{"formula": "In2Te5", "sg": "C2/m", "xc": "ML-hybrid DFT (HSE06)", "high-frequency dielectric constant ε∞": 11.9}
{"formula": "Ta8MnIn3Co8Sb4", "sg": "I-42d", "xc": "ML-r²SCAN and r²SCAN+rVV10", "high-frequency dielectric constant ε∞": 19.7}
{"formula": "Li2MgHfS4", "sg": "C2/m", "xc": "ML-r²SCAN+U+rVV10 and HSE06", "high-frequency dielectric constant ε∞": 5.68}
{"formula": "Cs2NaVO4", "sg": "I-4", "xc": "ML-DFT (r2SCAN)", "r2SCAN electronic dielectric constant": 2.93}
{"formula": "Ca3B2N4", "sg": "P212121", "xc": "ML-hybrid DFT (HSE06)", "high-frequency dielectric constant ε∞": 3.81}
{"formula": "Ca2ZnWN4", "sg": "I4/mmm", "xc": "ML-hybrid DFT (HSE06)", "high-frequency dielectric constant ε∞": 6.64}
{"formula": "Ge15VBr32", "sg": "P1", "xc": "ML-r²SCAN+U and HSE06", "high-frequency dielectric constant ε∞": 4.98}
{"formula": "AsSe", "sg": "Pnnm", "xc": "ML-r²SCAN and r²SCAN+rVV10", "high-frequency dielectric constant ε∞": 11.5}
{"formula": "C15H21NO2", "sg": "P-1", "xc": "ML-hybrid DFT (HSE06)", "high-frequency dielectric constant ε∞": 2.65}
{"formula": "KAlS2", "sg": "C2/c", "xc": "ML-hybrid DFT (HSE06)", "high-frequency dielectric constant ε∞": 3.48}
{"formula": "ZnGaON", "sg": "P-1", "xc": "ML-r²SCANh", "high-frequency dielectric constant ε∞": 4.47}
{"formula": "PbCoTi(PO4)3", "sg": "R3c", "xc": "ML-r²SCAN+U and HSE06", "high-frequency dielectric constant ε∞": 3.74}
{"formula": "K4HfS4", "sg": "P-1", "xc": "ML-r²SCAN+rVV10 and HSE06", "high-frequency dielectric constant ε∞": 3.20}
{"formula": "PrAc3Be4O10", "sg": "P1", "xc": "ML-DFT (r2SCAN)", "high-frequency dielectric constant ε∞": 4.06}
{"formula": "ZnSiN2", "sg": "Pna21", "xc": "ML-DFT (r2SCAN)", "r2SCAN electronic dielectric constant": 4.75}
{"formula": "Ti2RhIrSb2", "sg": "Pm", "xc": "ML-hybrid DFT (HSE06)", "high-frequency dielectric constant ε∞": 15.4}